Surrogate-model predictions

At the surrogate HSE06 level, Sc on Hf's site next to W on Hf's site in polar orthorhombic HfO2 shows a binding energy (positive if they attract) (between neutral defects) of 3 eV.

At the surrogate HSE06 level, the La_Ga-N_O pair in monoclinic Ga2O3 shows a reaction energy gain for La_Ga(0) + N_O(+3) → La_Ga–N_O(+3) of -0.09 eV.

According to ML-predicted HSE06, Mg on Sn's site next to Ta on Sn's site in rutile SnO2 in P42/mnm has a fixed-charge binding energy for Mg_Sn(0) + Ta_Sn(+1) → Mg_Sn–Ta_Sn(+1) of 0.52 eV.

At the estimated HSE06 level, the O_N-Mn_i pair in cubic BN shows a neutral-state association energy of 2.28 eV.

According to ML-HSE06, Re on Al's site next to Sb on Al's site in theta-Al2O3 in C2/m has a complex binding energy for total charge +3 of -0.91 eV.

According to surrogate HSE06, P on N's site next to Se on N's site in wurtzite GaN has a binding energy, neutral complex from neutral partners of -0.02 eV.

At the ML-HSE06 level, a nearest-neighbor pair of a vacancy on the zirconium site and lutetium replacing a hafnium atom in Hf0.5Zr0.5O2 in hafnia's polar orthorhombic form, with Hf and Zr in alternate (001) planes shows a binding energy with pair and constituents neutral of 0.88 eV.

According to ML-estimated HSE06, O substituting for Sb with one N atom in place of a host Sb atom as its nearest neighbour in zinc-blende GaSb has an energy gain upon N_Sb(0) + O_Sb(+1) → N_Sb–O_Sb(+1) of 0.32 eV.

At the ML-predicted HSE06 level, one Na atom in an interstitial position next to interstitial F in cubic diamond (C) shows a fixed-charge binding energy for F_i(-1) + Na_i(+1) → F_i–Na_i(0) of 1.62 eV.

At the surrogate HSE06 level, K on the C site next to Sb in place of one Si atom in 4H-SiC shows a pair binding energy (K_C(+1) + Sb_Si(+1) → K_C–Sb_Si(+2)) of 0.31 eV.

At the ML-predicted HSE06 level, a complex of In substituting for Ge and a Co atom at an interstitial site in diamond-cubic Ge shows a E_B (neutral) of 1.13 eV.

At the ML-HSE06 hybrid DFT level, vanadium at an interstitial site neighboring a substitutional Pd dopant in diamond cubic silicon shows a pair binding energy (> 0 is attractive) for Pd$_{Si}$ (q = 0) + vanadium$_{i}$ (q = +1) → (Pd$_{Si}$-vanadium$_{i}$) (q = +1) of 1.26 eV.

According to ML-estimated HSE06, the Sr_In-Ta_In pair in zinc-blende InP in F-43m has a fixed-charge binding energy for Sr_In(-1) + Ta_In(+1) → Sr_In–Ta_In(0) of 0.43 eV.

According to ML-predicted HSE06, a Fe_i interstitial paired with a H_i interstitial in wurtzite AlN in P63mc has a binding energy evaluated at the conduction band's bottom of 0.32 eV.

According to estimated HSE06, the nearest-neighbour configuration of the Ga_O substitutional defect and Ca at a site normally held by Zn in wurtzite ZnO has a binding energy (attraction positive) for Ca_Zn(0) + Ga_O(-1) → Ca_Zn–Ga_O(-1) of -0.2 eV.

According to estimated HSE06, the Cd_Si-Na_i complex in α-quartz SiO2 has a binding energy, neutral complex from neutral partners of 7.3 eV.

According to estimated HSE06, substitutional Si on the Zn site adjacent to the Sn_Ga substitutional defect in crystalline InGaZnO4, with Ga and Zn ordered in rows has a Fermi-level-dependent binding energy at mid-gap of -0.67 eV.

According to surrogate HSE06, the Se_As-V_Ga pair in zinc-blende GaAs has a binding energy (positive if they attract) (Fermi level at mid-gap) of 1.39 eV.

According to surrogate HSE06, the Mo_In-K_i pair in bixbyite In2O3 has a binding energy (positive if they attract) (between neutral defects) of -0.3 eV.

At the ML-estimated HSE06 level, Cd at a site normally held by Y paired with an interstitial C atom at nearest-neighbour distance in cubic Y2O3 shows a binding energy evaluated at the conduction band's bottom of -0.46 eV.

At the ML-predicted HSE06 level, the H_i-K_i complex in zircon-type HfSiO4 shows a binding energy (positive if they attract) (H_i(-1) + K_i(+1) → H_i–K_i(0)) of 0.87 eV.

According to estimated HSE06, the Be_Si-Cu_Si pair in zinc-blende SiGe in F-43m (an ordered alloy) has a binding energy (positive if they attract) (Fermi level at mid-gap) of -0.25 eV.